compound	symmetry	theory	estimated band gap [eV]
TlMg2MoO6	C2	ML-DFT-HSE06	1.75
GeGa2Se4	I-4, tetragonal	ML-DFT-HSE06	1.64
YZr2BiO7	I4/mcm, tetragonal	an ML model of an optimally tuned hybrid with spin-orbit coupling	3.85
Ba4Co5La3O16	P1	ML-DFT-HSE06	1.38
TiCoSe	P4/nmm	ML-DFT-HSE06	0.00
IrSi3O8	Cmmm, orthorhombic	ML-DFT-HSE06	1.78
Si5Se6S4	I-4	ML-DFT-HSE06	3.51
Li5NiF8	Cmmm, orthorhombic	ML-DFT-HSE06	3.27
K2HfSnHgTe12	P312, trigonal	ML-DFT-HSE06	0.74
Sr2IrTaO6	I4/m, tetragonal	ML-DFT-HSE06	3.07
Ba2Na2S3	R-3m, rhombohedral	an ML model of an optimally tuned hybrid with spin-orbit coupling	4.35
RbCaNbO4	Cm, monoclinic	ML-DFT-HSE06	4.72